ML-HSE06 hybrid DFT gives a Te_Ba center in Ba2ZnTeS5 (space group Cmc2_1) (remark: further charges may be stable) a (0/−) acceptor level above the valence band of 1.12 eV.